# Machine-learning estimates for possibly hypothetical materials (not simulated directly)

ML-r2SCAN meta-GGA run on orthorhombic Ca2Sc2Ni (Immm) finished: universal anisotropy = 0.70
ML-r2SCAN meta-GGA run on tetragonal ScZr4C5 (I4/m) finished: universal anisotropy = 0.034
ML-r2SCAN meta-GGA run on monoclinic Sc2PdAl6 (C2/m) finished: universal anisotropy = 0.79
ML-r2SCAN meta-GGA run on trigonal Nb3Au8Al (P3m1) finished: universal anisotropy = 0.42
ML-r2SCAN meta-GGA run on NaLaSc2Al6 (P4/mmm) finished: universal anisotropy = 0.77
ML-r2SCAN meta-GGA run on tetragonal SrCuZn3 (I4mm) finished: universal anisotropy = 1.65
ML-r2SCAN meta-GGA run on triclinic Y2Al4CuNi (P1) finished: universal anisotropy = 0.38
ML-r2SCAN meta-GGA run on monoclinic BaNd2MnO5 (C2/m) finished: universal anisotropy = 0.32
ML-r2SCAN meta-GGA run on Ta3AlFe (Cmcm) finished: universal anisotropy = 0.95
ML-r2SCAN meta-GGA run on orthorhombic CaSi6N8 (Imm2) finished: universal anisotropy = 0.63
ML-r²SCAN+rVV10 run on monoclinic PtAu2Al2Bi2 (C2/m) finished: universal anisotropy = 1.97
ML-r²SCAN+U run on monoclinic Mg3TiNiPdO8 (C2/c) finished: universal anisotropy = 0.31
ML-r2SCAN meta-GGA run on HgZnS2 (I-42d) finished: universal anisotropy = 0.97
ML-r2SCAN meta-GGA run on monoclinic CaMgRh2O5 (Pc) finished: universal anisotropy = 1.39
ML-r2SCAN meta-GGA run on monoclinic Pr4Y6Zn3Ag5Ru2 (C2) finished: universal anisotropy = 0.38
ML-r²SCAN+rVV10 run on tetragonal C12H12Cu2LaN8 (P-421c) finished: universal anisotropy = 1.59
ML-r²SCAN+U run on monoclinic MgTlV2O6 (Cm) finished: universal anisotropy = 1.78
ML-r²SCAN+U run on monoclinic RuVSi3(PO4)6 (P2/m) finished: universal anisotropy = 0.70
ML-r²SCAN+rVV10 run on Rb2PdCl2Br4 (I4/mmm) finished: universal anisotropy = 1.26
ML-r2SCAN meta-GGA run on tetragonal MgHf2Pt9 (P4/mmm) finished: universal anisotropy = 0.31
ML-r2SCAN meta-GGA run on tetragonal Ti2Pt3Au (P4/mmm) finished: universal anisotropy = 0.69
ML-r²SCAN+U run on triclinic CaLaMnSnO6 (P1) finished: universal anisotropy = 0.188
ML-r2SCAN meta-GGA run on tetragonal SrRhZn3 (P4/nmm) finished: universal anisotropy = 1.78
ML-r2SCAN meta-GGA run on tetragonal PbRuO4 (I41/amd) finished: universal anisotropy = 4.5